amorphous 25.6Y2O3·23.9Al2O3·21.4B2O3·29.1SiO2 by ML-DFT (r2SCAN) (remark: a learned potential made the glass) => static dielectric constant 9.3
amorphous 75.4In2O3·14GeO2·10.5ZnO by ML-DFT (r2SCAN) (remark: a learned potential made the glass) => static dielectric constant 15.5
amorphous Si0.88Al0.12O1.435N0.337 by ML-DFT (r2SCAN) (remark: a learned potential made the glass) => static dielectric constant 4.96
amorphous Zn47Ge31In22 oxide by ML-DFT (r2SCAN) (remark: a learned potential made the glass) => static dielectric constant 12.2
amorphous 50.7ZrO2·24.6La2O3·24.6Nb2O5 by ML-DFT (r2SCAN) (remark: a learned potential made the glass) => static dielectric constant 23.5
amorphous Ti0.58Al0.42O1.258N0.355 by ML-DFT (r2SCAN) (remark: a learned potential made the glass) => static dielectric constant 21.0
amorphous Zr18S66Se16 by ML-DFT (r2SCAN) (remark: a learned potential made the glass) => static dielectric constant 10.6
amorphous 30.7La2O3·54.9ZrO2·14.4SiO2 by ML-DFT (r2SCAN) (remark: a learned potential made the glass) => static dielectric constant 22.3
amorphous 86.4SiO2·7.4Ta2O5·6.2B2O3 by ML-DFT (r2SCAN) (remark: a learned potential made the glass) => static dielectric constant 4.70
amorphous Ge27As4Se69 by ML-DFT (r2SCAN) (remark: a learned potential made the glass) => static dielectric constant 8.0
amorphous Bi59H41 (2.053 g/cc) by ML-DFT (r2SCAN) (remark: a learned potential made the glass) => static dielectric constant 23.8
amorphous N83B7Ge6La4 oxide by ML-DFT (r2SCAN) (remark: a learned potential made the glass) => static dielectric constant 7.23
amorphous Si77N23 (2.445 g/cc) by ML-DFT (r2SCAN) (remark: a learned potential made the glass) => static dielectric constant 15.3
amorphous Ge0.62Ca0.38O1.198N0.281 by ML-DFT (r2SCAN) (remark: a learned potential made the glass) => static dielectric constant 11.1
amorphous Ge40As20Se25Te15 by ML-DFT (r2SCAN) (remark: a learned potential made the glass) => static dielectric constant 20.1
amorphous 78Al2O3·22P2O5 by ML-DFT (r2SCAN) (remark: a learned potential made the glass) => static dielectric constant 6.85
amorphous Se21S79 by ML-DFT (r2SCAN) (remark: a learned potential made the glass) => static dielectric constant 5.16
amorphous Ta53Fe47 oxide by ML-DFT (r2SCAN) (remark: a learned potential made the glass) => static dielectric constant 17.6
amorphous Si50C24N19H7 at 2.643 g/cm³ by ML-DFT (r2SCAN) (remark: a learned potential made the glass) => static dielectric constant 11.3
amorphous Ge31Sb16Te45Se8 by ML-DFT (r2SCAN) (remark: a learned potential made the glass) => static dielectric constant 36.0
amorphous Zr96Al4 oxynitride with 41% N by ML-DFT (r2SCAN) (remark: a learned potential made the glass) => static dielectric constant 28.3
amorphous 40.7La2O3·28.8Sc2O3·30.5HfO2 by ML-DFT (r2SCAN) (remark: a learned potential made the glass) => static dielectric constant 23.3
a-Nb29.6O63.4N7 by ML-DFT (r2SCAN) (remark: a learned potential made the glass) => static dielectric constant 26.8
amorphous 74Ta2O5·26Al2O3 by ML-DFT (r2SCAN) (remark: a learned potential made the glass) => static dielectric constant 14.6